Estimates, from a fitted model

Each compound, then its ML-estimated energy gap [eV]
Cu4Ag0.95Rb0.05As3O12 (C2/c) = 2.2
Dy3IrO7 = 0.76
CaCl0.16I1.84 (P-3m1) = 5.8
Rb6Ti2TeBr18 = 1.7
Bi5CuS8 = 0.72
CI0.8Cl0.2Br (Pnma) = 2.7
Re3S7Br7 = 1.4
FeGa2.8Al0.2 (P42/mnm) = 0.40
CeBrN = 2.5
Ca2Te3As4O18 = 4.1
NaLaTiO4 (P4/nmm) = 4.0
KBi3Se5 = 0.48
K2SiTe3 = 1.8
B2(CS2)3 = 3.0
Zn0.99Al0.01O = 3.3
Ca3Al2Cl2O5 = 6.2
CsAg3S1.9O0.1 = 1.3
Al2Mo3H6O12 = 2.7
Pr0.01Ca0.99MnO3 = 1.5
BaInAgTe3S3 = 1.4
Ba3Ho2(PSe4)4 = 2.2
Al3H12CCl4O = 6.5
Ag3LiS5Sr2 = 1.7
Sr2SbN3 = 1.8